Surrogate-model predictions for materials that may not exist (not simulated directly).

an ML model of a dielectric-dependent hybrid + SOC gives the SrTiO3/CaSnO3 heterojunction, (001) orientation, at the in-plane lattice constant of K0.5Na0.5NbO3 (remark: this method failed a lab check) a band offset VBM(SrTiO3) − VBM(CaSnO3) of 1.1 eV.
an ML model of a dielectric-dependent hybrid + SOC gives the LaScO3/PbTi0.75Zr0.25O3 heterojunction, (001) orientation, at the in-plane lattice constant of PrScO3 (remark: this method failed a lab check) a band offset VBM(LaScO3) − VBM(PbZr0.25Ti0.75O3) of -1.0 eV.
an ML model of a dielectric-dependent hybrid + SOC gives the YInO3/CaTi0.25Hf0.75O3 heterojunction, (001) orientation, at the in-plane lattice constant of LSAT (remark: this method failed a lab check) a band offset VBM(YInO3) − VBM(CaHf0.75Ti0.25O3) of 0.6 eV.
an ML model of a dielectric-dependent hybrid + SOC gives the BaTi0.25Hf0.75O3/Sr0.5Ba0.5GeO3 heterojunction, (001) orientation, at the in-plane lattice constant of SrTiO3 (remark: this method failed a lab check) a band offset VBM(BaHf0.75Ti0.25O3) − VBM(Ba0.5Sr0.5GeO3) of -0.4 eV.
an ML model of a dielectric-dependent hybrid + SOC predicts that the NaSbO3/Y0.5La0.5LuO3 heterojunction, (001) orientation, at the in-plane lattice constant of AgNbO3 (remark: this method failed a lab check) has a band offset VBM(NaSbO3) − VBM(La0.5Y0.5LuO3) of -1.3 eV.
an ML model of a dielectric-dependent hybrid + SOC gives the LaSc0.25Al0.75O3/PbTiO3 heterojunction, (001) orientation, at the in-plane lattice constant of BiLuO3 (remark: this method failed a lab check) a band offset VBM(LaAl0.75Sc0.25O3) − VBM(PbTiO3) of -0.9 eV.
an ML model of a dielectric-dependent hybrid + SOC gives the KNb0.25Ta0.75O3/KNbO3 heterojunction, (001) orientation, at the in-plane lattice constant of NdScO3 (remark: this method failed a lab check) a band offset VBM(KTa0.75Nb0.25O3) − VBM(KNbO3) of -0.1 eV.
an ML model of a dielectric-dependent hybrid + SOC predicts that the β-Ga1.25Al0.75O3/β-Al1.25In0.25Ga0.5O3 heterojunction, (010) orientation, at the in-plane lattice constant of β-Al0.5Ga1.5O3 (remark: this method failed a lab check) has a band offset VBM(β-Al0.75Ga1.25O3) − VBM(β-Al1.25In0.25Ga0.5O3) of 0.2 eV.
an ML model of a dielectric-dependent hybrid + SOC gives the NaNbO3/SrZrO3 heterojunction, (001) orientation, at the in-plane lattice constant of LSAT (remark: this method failed a lab check) a band offset VBM(NaNbO3) − VBM(SrZrO3) of 0.2 eV.
an ML model of a dielectric-dependent hybrid + SOC predicts that the K0.5Na0.5Nb0.5Sb0.5O3/PbTi0.5Hf0.5O3 heterojunction, (001) orientation, at the in-plane lattice constant of La0.5Bi0.5GaO3 (remark: this method failed a lab check) has a band offset VBM(K0.5Na0.5Nb0.5Sb0.5O3) − VBM(PbHf0.5Ti0.5O3) of -1.6 eV.
an ML model of a dielectric-dependent hybrid + SOC predicts that the KTaO3/LaScO3 heterojunction, (001) orientation, at the in-plane lattice constant of BaSn0.25Ti0.75O3 (remark: this method failed a lab check) has a band offset VBM(KTaO3) − VBM(LaScO3) of -0.1 eV.
an ML model of a dielectric-dependent hybrid + SOC predicts that the β-Ga1.75In0.25O3/β-Sc2O3 heterojunction, (001) orientation, at the in-plane lattice constant of β-Al0.75In0.25GaO3 (remark: this method failed a lab check) has a band offset VBM(β-In0.25Ga1.75O3) − VBM(β-Sc2O3) of 0.0 eV.
an ML model of a dielectric-dependent hybrid + SOC gives the SrZrO3/SrSn0.75Zr0.25O3 heterojunction, (001) orientation, at the in-plane lattice constant of PbZr0.25Hf0.75O3 (remark: this method failed a lab check) a band offset VBM(SrZrO3) − VBM(SrZr0.25Sn0.75O3) of 0.1 eV.
an ML model of a dielectric-dependent hybrid + SOC predicts that NaTaO3/Ba0.5Ca0.5TiO3 on LSAT(001) (remark: this method failed a lab check) has a band offset VBM(NaTaO3) − VBM(Ba0.5Ca0.5TiO3) of -0.7 eV.
an ML model of a dielectric-dependent hybrid + SOC predicts that PbTiO3/Ca0.5Pb0.5SnO3 on SrTiO3(001) (remark: this method failed a lab check) has a band offset VBM(PbTiO3) − VBM(Ca0.5Pb0.5SnO3) of 0.3 eV.
an ML model of a dielectric-dependent hybrid + SOC predicts that the SrZrO3/Pb0.5Ba0.5ZrO3 heterojunction, (001) orientation, at the in-plane lattice constant of SrTiO3 (remark: this method failed a lab check) has a band offset VBM(SrZrO3) − VBM(Ba0.5Pb0.5ZrO3) of -1.1 eV.
an ML model of a dielectric-dependent hybrid + SOC gives the Na0.5K0.5NbO3/Y0.5La0.5ScO3 heterojunction, (001) orientation, at the in-plane lattice constant of BaSnO3 (remark: this method failed a lab check) a band offset VBM(K0.5Na0.5NbO3) − VBM(La0.5Y0.5ScO3) of 0.3 eV.
an ML model of a dielectric-dependent hybrid + SOC gives KNbO3/BiSc0.25In0.75O3 on BiSc0.25In0.75O3(001) (remark: this method failed a lab check) a band offset VBM(KNbO3) − VBM(BiSc0.25In0.75O3) of -0.4 eV.
an ML model of a dielectric-dependent hybrid + SOC gives the β-Al0.5In0.25Ga1.25O3/β-Ga1.5Al0.5O3 heterojunction, (−201) orientation, at the in-plane lattice constant of β-In0.25Ga1.75O3 (remark: this method failed a lab check) a band offset VBM(β-Al0.5In0.25Ga1.25O3) − VBM(β-Al0.5Ga1.5O3) of 0.1 eV.
an ML model of a dielectric-dependent hybrid + SOC gives the CaHf0.5Zr0.5O3/BaGe0.75Ti0.25O3 heterojunction, (001) orientation, at the in-plane lattice constant of SrHfO3 (remark: this method failed a lab check) a band offset VBM(CaZr0.5Hf0.5O3) − VBM(BaTi0.25Ge0.75O3) of -0.7 eV.
an ML model of a dielectric-dependent hybrid + SOC gives Na0.5Ag0.5NbO3/KNbO3 on NdGaO3(001) (remark: this method failed a lab check) a band offset VBM(Na0.5Ag0.5NbO3) − VBM(KNbO3) of 0.9 eV.
an ML model of a dielectric-dependent hybrid + SOC gives KTaS3/PbSnO3 on SrZr0.25Ti0.75O3(001) (remark: this method failed a lab check) a band offset VBM(KTaS3) − VBM(PbSnO3) of -0.5 eV.
an ML model of a dielectric-dependent hybrid + SOC predicts that the PbSn0.25Hf0.75O3/Y0.5Bi0.5Al0.25Sc0.75O3 heterojunction, (001) orientation, at the in-plane lattice constant of LaScO3 (remark: this method failed a lab check) has a band offset VBM(PbHf0.75Sn0.25O3) − VBM(Y0.5Bi0.5Al0.25Sc0.75O3) of -0.2 eV.
an ML model of a dielectric-dependent hybrid + SOC gives Ca0.5Pb0.5Zr0.75Sn0.25O3/Ba0.5Pb0.5SnO3 on LaScO3(001) (remark: this method failed a lab check) a band offset VBM(Ca0.5Pb0.5Zr0.75Sn0.25O3) − VBM(Ba0.5Pb0.5SnO3) of 1.0 eV.